Surrogate-model predictions

AlN(10-10)/FeAs2(010) junction / ML-r2SCAN+rVV10 / work of separation: 1.61 J/m²
NdZn(100)/NbP(001) junction / ML-r2SCAN+rVV10 / work of separation: 3.33 J/m²
Ti6O(10-10)/TiSi2(111) (Fddd) junction / ML-r2SCAN+rVV10 / work of separation: 4.17 J/m²
RuO2(110)/Sr3SiO(010) junction / ML-r2SCAN+rVV10 (remark: this method failed a lab check: work of separation) / work of separation: 2.67 J/m²